Approximate values from a learned model for known or invented materials

crystal	symmetry	system	method	result
C24H35I2NO5	No. 1	-	ML-r²SCAN+rVV10	cohesive energy Ec 4.53 eV/atom
MgHfPtCu	F-43m	-	ML-DFT (r2SCAN)	sound velocity vT (shear mode) 2.08 km s⁻¹
LiPb2IO6	No. 225	-	ML-DFT (r2SCAN)	bulk modulus of elasticity 101 GPa
Ca2WPt3P4	No. 115	-	ML-DFT (r2SCAN)	lowest plasmon frequency 18.3 eV
SrMg2Bi2	P-3m1	-	ML-r²SCAN and r²SCAN+rVV10	αe 28.5 Å³ per formula unit
U3As4	I-43d	-	ML-DFT (r2SCAN)	Fermi velocity vF (rms) 1.33 ×10⁵ m/s
Sc2S3O12	Pbcn	(010) surface	ML-DFT (r2SCAN)	energy of filled surface states above the top of the valence band 0.466 eV
Ti2Si3W3C9	P42/mcm	-	ML-DFT (r2SCAN)	average volume per atom 10.09 Å^3/atom
Ni3Rh2Al2	No. 12	-	ML-DFT (r2SCAN)	θCW 246 K
Ta4Zn2C3	I4/m	-	ML-DFT (r2SCAN)	αs (opaque sample) 45.8 %
K3ScSb2Te6	No. 12	-	ML-r²SCAN+rVV10	ρ 4.78 g/cm^3
AuAl6Ge2	No. 189	-	ML-DFT (r2SCAN)	estimated band gap with SOC 0.00 eV
ZnPd2P	No. 63	-	ML-DFT (r2SCAN)	reflectivity at the dip 44.3 %
GaHfO	No. 129	-	ML-DFT (r2SCAN)	ε2^inter(0.75 eV) 10.3
AgAlGa2Te4	No. 82	at T = 300 K	ML-r²SCAN+rVV10	median free path of the heat carriers 102 nm
Ca4In3Ge	Pmm2	-	ML-DFT (r2SCAN)	elastic stiffness constant C66 36.7 GPa